CsYZnS3 datasheet
ML-estimated band gap (typ.): 3.31 electron volts
Tb4Rh7Bi6 datasheet
ML-estimated bulk modulus K (typ.): 113 gigapascals
SnAs2 datasheet
ML-estimated bulk modulus K (typ.): 58 gigapascals
Eu0.9216Sr0.0384Fe4Sb11.94 datasheet
ML-estimated lattice thermal conductivity (typ.): 1.38 W/(m K)
potassium tin iodide datasheet
ML-estimated point of fusion (typ.): 660 kelvin
Ca4W2S3Cl14 datasheet
ML-estimated formation enthalpy (typ.): -1.75 eV atom⁻¹
Ag2S4SnSr (I222, #23) datasheet
ML-estimated band gap (typ.): 1.31 electron volts
Sm4Zr(SO)4 datasheet
ML-estimated low-frequency dielectric constant (typ.): 37.6
I4/mmm Zr0.85Hf0.15Pd2Sn datasheet
ML-estimated lattice constant a (typ.): 0.6225 nm
Ta5In3 datasheet
ML-estimated Young's modulus E (typ.): 143 GPa
Na(AgTe)2 datasheet
ML-estimated formation enthalpy (typ.): -0.36 eV atom⁻¹
Cd0.83Mn0.17Te datasheet
ML-estimated thermal conductivity (typ.): 1.13 W/m·K
KBiF4 datasheet
ML-estimated bulk modulus K (typ.): 35.5 gigapascals
Pnnm SeSb1.57Sn0.43 datasheet
ML-estimated characteristic Debye temperature (typ.): 216 kelvin
P213 VGe datasheet
ML-estimated lattice constant a (typ.): 0.4821 nm
Cs4SiS4 (P-43n, #218) datasheet
ML-estimated lattice constant a (typ.): 1.546 nm